Properties predicted by machine learning for known or invented materials:

[ML-r2SCAN] calcium aluminum zinc germanide (Ca2Al4Zn2Ge3) (I-4m2): predicted E_gap = 0.00 eV
[ML-r2SCAN] a-(SiO2)0.876(La2O3)0.124 (remark: a learned potential made the glass): formation energy = -3.09 eV/atom